At the ML-r2SCAN+rVV10 level, the (112) surface of titanium cobalt tin antimonide Ti10CoSnSb4 (I422) shows a surface energy of 1.76 J/m².
According to ML-r2SCAN+rVV10, hexagonal YSi2 (10-11) deposited on cubic YPo (100) (remark: this method failed a lab check) has a work of separation per unit area of 1.12 J/m².
At the ML-r2SCAN+rVV10 level, ordered Be4Cd0.75Hg0.25Te1.25S3.75 (Cmc21) shows a predicted band gap E_g of 2.37 eV.
At the ML-r2SCAN meta-GGA level, La2ZnCu3Ni2 intermetallic (Imm2) shows a shear modulus G of 25.7 GPa.
According to ML-r2SCAN+rVV10, the (02-21) surface of rhodium silver germanide RhAgGe2 (P-3m1) has a vacuum work function of 4.55 eV.
According to ML-r2SCAN meta-GGA, glassy Co–Nb–B–P (64 at.% Co, 13 at.% Nb, 10 at.% B and 13 at.% P) (remark: a learned potential made the glass; the modulus is about 15% above a fully relaxed glass's) has a Young's modulus E of 175 GPa.
According to ML-r2SCAN+rVV10, trigonal MgCl2 (0001) deposited on orthorhombic Bi2TeO6 (010) (remark: this method failed a lab check) has a work of separation per unit area of 0.24 J/m².
According to ML-r2SCAN+rVV10, the (010) surface of Be2NbO(OH)N2 (Pmn21) has an IP of 4.99 eV.